Estimates for ideal, clean interfaces

When AgCl(100) on top of MnSe(100) is calculated with estimated r2SCAN+rVV10, the work of separation is 1 J/m2. When Pb(001)/B-terminated Mo2B(001) is calculated with estimated r2SCAN+rVV10 (remark: this method has passed no lab check, and failed one on pairs that react), the work of separation is 1.6 J/m2. We ran estimated r2SCAN+rVV10 on Nb6C5(021) on top of tetragonal MoO2(100) and found that its work of separation is 2.36 J/m2. When hexagonal CdSe(11-20) on top of KBr(100) is calculated with estimated r2SCAN+rVV10, the work of separation is 0.21 J/m2. We ran estimated r2SCAN+rVV10 on Ti2N(110) on top of SrZnF4(112) (remark: this method failed a lab check: work of separation) and found that its work of separation is 2.25 J/m2. When Pt(111)/WO2(100) is calculated with estimated r2SCAN+rVV10 (remark: this method has passed no lab check, and failed one on pairs that react), the work of separation is 2 J/m2. We ran estimated r2SCAN+rVV10 on Pd(111) on top of In4Se3(010) (remark: this method failed a lab check: work of separation) and found that its work of separation is 1.61 J/m2. We ran estimated r2SCAN+rVV10 on Gd2BiO2(001) on top of SrO2(001) (remark: this method failed a lab check: work of separation) and found that its work of separation is 4.45 J/m2. We ran estimated r2SCAN+rVV10 on TaAs(101) on top of Rh(100) and found that its work of separation is 4.77 J/m2. When Rh2P(111) on top of IrO2(101) is calculated with estimated r2SCAN+rVV10, the work of separation is 2.18 J/m2. We ran estimated r2SCAN+rVV10 on Al(100) on top of RbN3(101) (remark: this method failed a lab check: work of separation) and found that its work of separation is 0.39 J/m2. When La2BiO2(101) on top of NbGe2(10-11) is calculated with estimated r2SCAN+rVV10, the work of separation is 1.51 J/m2. When Zr3AlN(010) on top of TmOI(001) is calculated with estimated r2SCAN+rVV10 (remark: this method failed a lab check: work of separation), the work of separation is 1.07 J/m2. When Mo(110)/PdCoO2(01−12) is calculated with estimated r2SCAN+rVV10 (remark: this method has passed no lab check, and failed one on pairs that react), the work of separation is 3.61 J/m2. When Sc2O2S(0001) on top of ScAlN2(100) [wurtzite (11-20)] is calculated with estimated r2SCAN+rVV10, the work of separation is 1.88 J/m2. We ran estimated r2SCAN+rVV10 on BaZnO2(10-10) on top of HfSiO4(100) and found that its work of separation is 1.77 J/m2. When Nd2O2S(0001) on top of SrSb2O6(10-11) is calculated with estimated r2SCAN+rVV10, the work of separation is 1.54 J/m2. When Pm-3m MgAg(110) on P42/mnm SnO2(100) is calculated with estimated r2SCAN+rVV10 (remark: this method failed a lab check: work of separation), the work of separation is 2.22 J/m2. We ran estimated r2SCAN+rVV10 on SrTl(110) on top of AgCoO2(10-10) (remark: this method failed a lab check: work of separation) and found that its work of separation is 1.57 J/m2. We ran estimated r2SCAN+rVV10 on Pm-3m TbZn(100) on P4/mbm Hf3Ge2(110) and found that its work of separation is 3.3 J/m2. We ran estimated r2SCAN+rVV10 on Rh(100) on top of ScTe(10-11) and found that its work of separation is 3.84 J/m2. When TaNi3(001) on top of MgPdF6(0001) is calculated with estimated r2SCAN+rVV10 (remark: this method failed a lab check: work of separation), the work of separation is 3.35 J/m2. When Nb5N6(10-10) on top of NbC(100) is calculated with estimated r2SCAN+rVV10, the work of separation is 2.51 J/m2. When Ge(100) on top of NaTmS2(10-14) is calculated with estimated r2SCAN+rVV10, the work of separation is 1.06 J/m2. When HoTe(100) on top of TaMoN(001) is calculated with estimated r2SCAN+rVV10, the work of separation is 1.36 J/m2. We ran estimated r2SCAN+rVV10 on bcc W(111) on top of Ta2GaC(0001) and found that its work of separation is 4.92 J/m2. We ran estimated r2SCAN+rVV10 on Fm-3m Cu(100) on Fd-3m PrMg2(111) and found that its work of separation is 2.35 J/m2. We ran estimated r2SCAN+rVV10 on HfTe5(010) on top of SnTe(111) (remark: this method failed a lab check: work of separation) and found that its work of separation is 0.27 J/m2. We ran estimated r2SCAN+rVV10 on Ga(111) on top of ThSe2(101) (remark: this method failed a lab check: work of separation) and found that its work of separation is 0.67 J/m2. When Cu3Sn(001) on top of Zr3Te(110) is calculated with estimated r2SCAN+rVV10, the work of separation is 3.22 J/m2. When P4/mmm MnPt(001) on F-43m CdSe(100) is calculated with estimated r2SCAN+rVV10 (remark: this method failed a lab check: work of separation), the work of separation is 1.79 J/m2. When MoP(10-10) on top of RbHoSe2(0001) is calculated with estimated r2SCAN+rVV10 (remark: this method failed a lab check: work of separation), the work of separation is 0.37 J/m2.